# Surrogate-model predictions for possibly hypothetical materials (not first-principles results)

ML-DFT (r2SCAN) run on RbC4O2N2H3Te (C2/m), at 300 K finished: four-phonon scattering as a percentage of all scattering of heat-carrying phonons = 24.9
ML-r2SCAN+rVV10 run on SbAsO3 (P21/c), at 300 K finished: four-phonon scattering as a percentage of all scattering of heat-carrying phonons = 13.5
ML-DFT (r2SCAN) run on Sr5Zn2Si2Bi2Rh2O19 (#15), at T = 300 K finished: four-phonon scattering as a percentage of all scattering of heat-carrying phonons = 17.2
ML-DFT (r2SCAN) run on Cu3NbTeO3 (#160), at T = 300 K finished: four-phonon scattering as a percentage of all scattering of heat-carrying phonons = 21.6
ML-DFT (r2SCAN) run on Ra2Ca(BO3)2 (#166), at T = 300 K finished: four-phonon scattering as a percentage of all scattering of heat-carrying phonons = 23.0
ML-DFT (r2SCAN) run on BaSc3Bi4BO13 (#9), at T = 300 K finished: four-phonon scattering as a percentage of all scattering of heat-carrying phonons = 16.5
ML-r2SCAN+U run on WOF3 (#19), at T = 300 K finished: four-phonon scattering as a percentage of all scattering of heat-carrying phonons = 13.6
ML-r2SCAN+U run on Sr3PrGa2CoO9 (C2221), at 300 K finished: four-phonon scattering as a percentage of all scattering of heat-carrying phonons = 17.7
ML-DFT (r2SCAN) run on Lu3BiO6 (#148), at T = 300 K finished: four-phonon scattering as a percentage of all scattering of heat-carrying phonons = 8.8
ML-r2SCAN+rVV10 run on Ba2La2Se5 (#63), at T = 300 K finished: four-phonon scattering as a percentage of all scattering of heat-carrying phonons = 9.2
ML-r2SCAN+U run on Nd2Ni2O5 (#84), at T = 300 K finished: four-phonon scattering as a percentage of all scattering of heat-carrying phonons = 3.28
ML-DFT (r2SCAN) run on La2AlWN5 (C2/m), at 300 K finished: four-phonon scattering as a percentage of all scattering of heat-carrying phonons = 5.23
ML-r2SCAN+rVV10 run on LaGaTe2 (Pm), at 300 K finished: four-phonon scattering as a percentage of all scattering of heat-carrying phonons = 8.5
ML-r2SCAN+rVV10 run on Ga7AlN8 (#216), at T = 300 K finished: four-phonon scattering as a percentage of all scattering of heat-carrying phonons = 3.30
ML-r2SCAN+rVV10 run on HgMg7Te8 (F-43m), at 300 K finished: four-phonon scattering as a percentage of all scattering of heat-carrying phonons = 24.5
ML-r2SCAN+rVV10 run on LaSi3As5 (#224), at T = 300 K finished: four-phonon scattering as a percentage of all scattering of heat-carrying phonons = 9.6
ML-r2SCAN+rVV10 run on K2Sm2MnHSe5 (#1), at T = 300 K finished: four-phonon scattering as a percentage of all scattering of heat-carrying phonons = 9.9
ML-DFT (r2SCAN) run on Sm4Th3S12 (R3c), at 300 K finished: four-phonon scattering as a percentage of all scattering of heat-carrying phonons = 7.3
ML-DFT (r2SCAN) run on Tb2Mg(TeSe4)2(SeH)4 (#14), at T = 300 K finished: four-phonon scattering as a percentage of all scattering of heat-carrying phonons = 12.0
ML-r2SCAN+rVV10 run on BiZnO2Cl (#11), at T = 300 K finished: four-phonon scattering as a percentage of all scattering of heat-carrying phonons = 13.0
ML-r2SCAN+U run on Pd2CoF6 (#64), at T = 300 K finished: four-phonon scattering as a percentage of all scattering of heat-carrying phonons = 11.8
ML-DFT (r2SCAN) run on SrZn3Ga12As12S6 (#160), at T = 300 K finished: four-phonon scattering as a percentage of all scattering of heat-carrying phonons = 13.1
ML-DFT (r2SCAN) run on InSc2N3 (#9), at T = 300 K finished: four-phonon scattering as a percentage of all scattering of heat-carrying phonons = 2.34
ML-r2SCAN+rVV10 run on Ca6P3N (#148), at T = 300 K finished: four-phonon scattering as a percentage of all scattering of heat-carrying phonons = 4.04
ML-DFT (r2SCAN) run on BiGaSc2S6 (#11), at T = 300 K finished: four-phonon scattering as a percentage of all scattering of heat-carrying phonons = 9.3
ML-DFT (r2SCAN) run on CaRuSi2O7 (#5), at T = 300 K finished: four-phonon scattering as a percentage of all scattering of heat-carrying phonons = 14.7
ML-DFT (r2SCAN) run on C5H11N (#53), at T = 300 K finished: four-phonon scattering as a percentage of all scattering of heat-carrying phonons = 23.4
ML-DFT (r2SCAN) run on Mn4Cd2PbBr5Cl10 (#2), at T = 300 K finished: four-phonon scattering as a percentage of all scattering of heat-carrying phonons = 13.6
ML-DFT (r2SCAN) run on Fe2Zn2SiO7 (#113), at T = 300 K finished: four-phonon scattering as a percentage of all scattering of heat-carrying phonons = 12.5
ML-DFT (r2SCAN) run on Sc4FeCl6 (#55), at T = 300 K finished: four-phonon scattering as a percentage of all scattering of heat-carrying phonons = 8.5
ML-DFT (r2SCAN) run on Y(IO3)3 (#173), at T = 300 K finished: four-phonon scattering as a percentage of all scattering of heat-carrying phonons = 16.3
ML-DFT (r2SCAN) run on Ag2CdSiSe2S2 (#5), at T = 300 K finished: four-phonon scattering as a percentage of all scattering of heat-carrying phonons = 33.5